Formula; Space group; System; Theory; Remark; Result
CoNi2Te3O9; P4/mnc; -; ML-r²SCAN+U; -; logarithmic volume derivative of the magnetic moment 0.0
Mg5Ni2Ag2Pt; Cmmm; -; ML-r²SCAN; -; product of resistivity and mean free path 12 ×10⁻¹⁶ Ω m²
Y3NiPdCuFe3; P-6; -; ML-r²SCAN; probably metallic, and in good metals electrons carry most of the heat; minimum phonon thermal conductivity 0.75 W/m-K
BiZr2SbO8; Cmmm; -; ML-r²SCAN shifted to the HSE06 gap; -; Δn at 589 nm 0.15
NiGaPtCu intermetallic; P4mm; -; ML-r²SCAN; -; ρλ product along the least favorable axis 12 ×10⁻¹⁶ Ω m²
Ba3PbSi8O8N8; C2; -; ML-r²SCAN; -; stiffness coefficient c33 164 GPa
Na2AgPSe4; I-4; at 300 K; ML-r²SCAN+rVV10; -; phonon frequency at which cumulative κ_lat reaches 50% of the total 29 cm^-1
Hf15Ta7Ga14 intermetallic; Cmmm; -; ML-r²SCAN; -; stiffness coefficient c11 253 GPa
GaNi4Sn3GeBi3Pd4; P3m1; -; ML-r²SCAN; -; atomic volume 19 Å³/atom
ScSb3O6; P-1; -; ML-HSE; -; magnetic moment per atom 0.00 μB per atom
strontium osmium boride SrOs2B2; I4/mmm; -; ML-r²SCAN; -; sound velocity v_T (shear mode) 2.4 km s⁻¹
CdHg4Se4Te; Imm2; neutral Se monovacancy (V_Se); ML-HSE; -; change in net magnetic moment per vacancy 0.00 Bohr magnetons
Y2In16SiGe9; P-6m2; -; ML-r²SCAN; -; crystallographic density D_x 6.4 g/cm^3
YIrCa5 intermetallic; P4/mmm; -; ML-r²SCAN; -; stiffness coefficient c44 18 GPa
Ba2MgZrS5; Cmc21; -; ML-r²SCAN; -; m_h* along c 1.1 m₀
R-3m PtCoO2(0001) on Fm-3m TiC(100); -; -; ML-r²SCAN+rVV10; -; contact potential V_c 0.5 eV
potassium lithium beryllium chloride K2LiBeCl5; Cmc2_1; -; ML-r²SCAN+rVV10; -; cohesive energy E_c including the spin-orbit interaction 3.6 eV atom⁻¹
scandium germanide Sc2Ge; Pnma; -; ML-r²SCAN+rVV10; -; solar absorptance of an opaque sample 50 %
lead titanium oxide Pb3Ti2O7; Fmm2; at 300 K; ML-r²SCAN; -; percent 4-phonon contribution to τ⁻¹ of heat-carrying phonons 18
C11H13N5O4; P21; -; ML-r²SCAN+rVV10 shifted to the HSE06 gap; -; refractive index extrapolated to infinite wavelength 1.7
CaPd6Pb6; Ibam; -; ML-r²SCAN; -; absorption cross section per unit volume of a small sphere in water from 700 to 1350 nm 4.6 μm²/μm³
BeCsO2(O2); P-1; (-111) surface; ML-r²SCAN; -; occupied surface-state energy relative to the VBM 0.20 eV
BaCa2Sn3Sb3P3; C2/c; -; ML-r²SCAN; -; estimated minimum vertical gap between the valence and conduction bands 0.7 eV
Y4Zn3Ga3Sn2Pd8; P-4m2; -; ML-r²SCAN; probably metallic, and in good metals electrons carry most of the heat; minimum phonon thermal conductivity 0.59 W/m-K
CuAl2O4; I-42d; at 300 K; ML-r²SCAN; -; median group speed of heat-conducting phonon modes 3.6 km s⁻¹
SnHg2SeF6; P1; -; ML-r²SCAN+SOC; -; spin-splitting strength α in the conduction band 0.104 eV Å
Ba2InZn3 intermetallic; Fmmm; -; ML-r²SCAN; -; atomic volume 31 Å³/atom
titanium iridium oxide Ti2IrO4; Fd-3m; -; ML-r²SCAN+U; -; Poisson's ratio 0.39
Rh7Co5 intermetallic; P4_2/mnm; -; ML-r²SCAN; -; cohesive energy per atom 5.1 eV atom⁻¹
SbOF3; P-1; (010) surface; ML-r²SCAN+rVV10; -; estimated band gap energy at the crystal face 3.8 eV
tantalum iron arsenide TaFeAs; F-43m; at 300 K; ML-r²SCAN+rVV10; -; percent 4-phonon contribution to τ⁻¹ of heat-carrying phonons 2.4
yttrium calcium antimonide YCaSb; I4/mmm; -; ML-r²SCAN+rVV10; -; Debye temperature θ_D from the average phonon frequency 247 K